{"compound": "Zn2InS2", "space_group": "Cc", "method": "ML-DFT-r2SCAN", "compression modulus [GPa]": 50}
{"compound": "amorphous In61As39 oxide", "method": "ML-r²SCAN+rVV10", "remark": "a learned potential made the glass", "Young's modulus of elasticity [GPa]": 88}
{"compound": "VB4", "space_group": "P63/mmc", "system": "(10-11) surface", "method": "ML-DFT-r2SCAN", "electron work function [eV]": 5.1}
{"compound": "Sc8Bi8Se21S3", "space_group": "P21", "method": "ML-DFT-r2SCAN", "compression modulus [GPa]": 36}
{"compound": "SrTi2O5", "space_group": "Pbam", "system": "V_Sr migration, ion charge: 2, path: the easiest", "method": "ML-r²SCAN+U on a learned potential's paths", "migration energy [eV]": 2.5}
{"compound": "zirconium nitride (100)/single-layer zirconium trisulfide", "method": "ML-r²SCAN+rVV10 with HSE06 band edges", "remark": "this method failed a lab check", "barrier height ΦBn [eV]": 0.2}
{"compound": "GdB2 on GaN(0001)", "method": "ML-r²SCAN with HSE06 band edges", "remark": "this method failed a lab check; 4f levels left out", "barrier height ΦBn [eV]": 0.6}
{"compound": "MgRh4Si6", "space_group": "I-42m", "system": "Rh/Mg site exchange, charge: 0", "method": "ML-DFT-r2SCAN", "antisite pair formation energy (nearby sites) [eV]": 2.6}
{"compound": "Ba4Ti3O10", "space_group": "Fmm2", "system": "C dopant on an O site", "method": "ML-r²SCAN with HSE06 band edges", "remark": "further charges may be stable", "(−/0) CTL above the VBM [eV]": 2.6}
{"compound": "amorphous LaLuSrON (25.2 at.% La, 12.4 at.% Lu, 8.3 at.% Sr, 33 at.% O and 21.1 at.% N)", "method": "ML-r²SCAN+rVV10", "remark": "a learned potential made the glass", "formation energy per atom [eV per atom]": -2.6}
{"compound": "C16H12Cl2O4", "space_group": "P-1", "method": "ML-DFT-HSE06", "estimated band gap [eV]": 3.5}
{"compound": "MgHgSeS", "space_group": "R3m", "system": "neutral S vacancy, under sulfur-rich conditions", "method": "ML-DFT-r2SCAN", "energy of formation [eV]": 2.1}
{"compound": "C8H3BrS3", "space_group": "P2_1/c", "method": "ML-r²SCAN+rVV10", "valence-band hole effective mass [m0]": 5}
{"compound": "Li2ScIO6", "space_group": "R3", "system": "neutral O vacancy, under oxygen-rich conditions", "method": "ML-r²SCAN+rVV10", "energy of formation [eV]": 2.4}
{"compound": "FrK2Sb", "space_group": "Fm-3m", "method": "ML-r²SCAN+rVV10", "G [GPa]": 9}
{"compound": "CaHf2O5", "space_group": "P-1", "system": "V_Ca migration, ion charge: 2, path: the easiest", "method": "ML-HSE06 on a learned potential's paths", "migration energy [eV]": 2.5}
{"compound": "zirconium dodecaboride/beryllium telluride (110)", "method": "ML-DFT-r2SCAN", "energy per unit interface area [J/m²]": 1.6}
{"compound": "a-ZrO2 with a Tc3Ru overlayer, with 2 O/nm² at the interface", "method": "ML-DFT-r2SCAN", "remark": "a learned potential made the glass", "work of adhesion Wad for rigid separation [J/m²]": 2.7}
{"compound": "amorphous Fe-Al-C (26 at.% Al and 11 at.% C, balance Fe)", "method": "ML-DFT-r2SCAN", "remark": "a learned potential made the glass; the modulus is about 15% above a fully relaxed glass's", "Young's modulus of elasticity [GPa]": 147}
{"compound": "Ni3Sn4/aluminum antimonide (110)", "method": "ML-DFT-r2SCAN", "energy per unit interface area [J/m²]": 0.7}
{"compound": "Na4HfMgTe2O11", "space_group": "P-1", "method": "ML-DFT-HSE06", "estimated band gap [eV]": 4.5}
{"compound": "BeCrO3", "space_group": "Pmn2_1", "system": "(010) surface", "method": "ML-DFT-r2SCAN", "surface energy σ [J/m²]": 1.2}
{"compound": "Ag2TiSe3", "space_group": "C2/m", "system": "Ag self-interstitial, in the growth limit that most favours this defect", "method": "ML-r²SCAN with HSE06 band edges", "remark": "further charges may be stable", "formation energy with the Fermi level at midgap [eV]": 0.4}
{"compound": "CaAg2Zn3", "space_group": "P6/mmm", "method": "ML-DFT-r2SCAN", "plasma frequency [eV]": 6.7}